Machine-learning estimates, not calculations

ML-estimated r2SCAN+rVV10 predicts that the InBr (010) (Cmcm)/BaTiO3 (100) (P4mm) interface has a work per unit area to separate the interface into two free surfaces of 0.63 J/m².
ML-estimated r2SCAN+rVV10 predicts that the Cu2CdGeSe4 (103) (I-42m)/Ge (110) (Fd-3m) interface has a work per unit area to separate the interface into two free surfaces of 1.23 J/m².
ML-estimated r2SCAN+rVV10 predicts that the Sr3Ti2O7 (001) (I4/mmm)/AgBr (110) (Fm-3m) interface has a work per unit area to separate the interface into two free surfaces of 0.82 J/m².
ML-estimated r2SCAN+rVV10 gives Pt (001) in contact with CdF2 (110) (fluorite structure) (remark: this method failed a lab check: a work of adhesion's change between two substrates) a reversible work per unit area to separate the interface into two free surfaces of 1.07 J/m².